Ga0.8125In0.1875N–ZnO heterointerface, (10−10) orientation, at the in-plane lattice constant of GaN | ML-HSE06+SOC (remark: this method failed a lab check) | barrier height for electrons going from the first layer to the second layer 0.1 eV
In0.3125Al0.3125Ga0.375N/GaN on Al0.3125Ga0.6875N(10−10) | ML-HSE06+SOC (remark: this method failed a lab check) | barrier height for electrons going from the first layer to the second layer 0.5 eV
AlSb0.5625As0.4375–Ga0.125In0.875As heterointerface, (110) orientation, at the in-plane lattice constant of InAs | ML-HSE06+SOC (remark: this method failed a lab check) | barrier height for electrons going from the first layer to the second layer -1.2 eV
Al0.875In0.125P–In0.5Al0.125Ga0.375As heterointerface, (001) orientation, at the in-plane lattice constant of InP | ML-HSE06+SOC (remark: this method failed a lab check) | barrier height for electrons going from the first layer to the second layer -0.2 eV
In0.875Ga0.125As0.4375P0.5625–Mg0.875Hg0.125Se heterointerface, (001) orientation, at the in-plane lattice constant of In0.75Al0.25As | ML-HSE06+SOC (remark: this method failed a lab check) | barrier height for electrons going from the first layer to the second layer 0.6 eV
In0.125Ga0.875As0.25Sb0.75–AlSb0.75P0.25 heterointerface, (001) orientation, at the in-plane lattice constant of GaSb | ML-HSE06+SOC (remark: this method failed a lab check) | barrier height for electrons going from the first layer to the second layer 0.5 eV
GaAs–Ga0.875Al0.125As heterointerface, (001) orientation, at the in-plane lattice constant of InP | ML-HSE06+SOC (remark: this method failed a lab check) | barrier height for electrons going from the first layer to the second layer 0.1 eV
Al0.6875Ga0.3125As0.375P0.625–In0.4375Al0.5625As0.4375P0.5625 heterointerface, (001) orientation, at the in-plane lattice constant of In0.375Al0.625As | ML-HSE06+SOC (remark: this method failed a lab check) | barrier height for electrons going from the first layer to the second layer 0.3 eV
Ge0.90625Sn0.09375/Si0.6875Ge0.3125 on Ge(110) | ML-HSE06+SOC (remark: this method failed a lab check) | barrier height for electrons going from the first layer to the second layer -0.1 eV
In0.5Al0.5As0.375Sb0.625/ZnS0.25Se0.75 on InP(001) | ML-HSE06+SOC (remark: this method failed a lab check) | barrier height for electrons going from the first layer to the second layer -0.3 eV
Zn0.3125Cd0.125Mg0.5625S0.4375Se0.5625–Al0.375Ga0.625As0.625Sb0.375 heterointerface, (110) orientation, at the in-plane lattice constant of InP | ML-HSE06+SOC (remark: this method failed a lab check) | barrier height for electrons going from the first layer to the second layer 0.2 eV
In0.25Ga0.75As0.1875Sb0.8125/GaSb on InAs(001) | ML-HSE06+SOC (remark: this method failed a lab check) | barrier height for electrons going from the first layer to the second layer 0.3 eV
AlSb0.75As0.25–Ga0.5625Al0.4375Sb heterointerface, (001) orientation, at the in-plane lattice constant of InP | ML-HSE06+SOC (remark: this method failed a lab check) | barrier height for electrons going from the first layer to the second layer 0.1 eV
GaSb0.375As0.625–Al0.5625In0.4375As heterointerface, (001) orientation, at the in-plane lattice constant of InP | ML-HSE06+SOC (remark: this method failed a lab check) | barrier height for electrons going from the first layer to the second layer 0.2 eV
In0.3125Ga0.6875P/Zn0.5Mg0.5S0.1875Se0.8125 on GaAs(001) | ML-HSE06+SOC (remark: this method failed a lab check) | barrier height for electrons going from the first layer to the second layer 0.0 eV
Si0.71875Ge0.28125/Si0.4375Ge0.5625 on Ge(110) | ML-HSE06+SOC (remark: this method failed a lab check) | barrier height for electrons going from the first layer to the second layer 0.2 eV